Estimates, from a fitted model

compound | ML-estimated formation enthalpy per atom [eV per atom]
lithium tetrafluoroaluminate | -3.72
Cs₀.₇Rb₀.₃SnI₃ | -1.00
Tl(KTe)₂ | -0.82
ZrBr4 | -1.58
IrAu3 | 0.19
Cs₂LiLuCl₆ | -2.49
HfMoGa | -0.42
Ag₇AsO₆ | -0.53
BiTa₃O₉ | -2.71
Ge₂Ru (Fm3̄m, #225) | -0.25
HBr₀.₉₂Te₀.₀₈ | -0.37
K₃CeAgBS₅ | -1.40
Li₉Ga₄ | -0.24
Fe2Si2S7 | -0.70
YbScBr₃Cl₃ | -2.27
Ni0.7Al1.3Ta | -0.47
MnCuO₃ | -1.42
Se₀.₃Ni₂.₇ (Immm, #71) | -0.08
InGa₃ (Pmmn, #59) | -0.04
BaBe₃I₂Br₆ | -1.42
Ti0.4CSi0.6 | -0.40
GeCu | 0.00
Rb2MoI6 | -0.93
EuSn₄ | -0.45
Ce₂MnS₈ (P4/mmm, #123) | -1.41
MgNiF₄ | -3.02
EuSF | -3.07
Ti₂Al₃ | -0.43
TmClTe | -1.96
cerium monocarbide | -0.47
Sr₂ZnAs₂ | -1.05
I₂O₇ | -0.14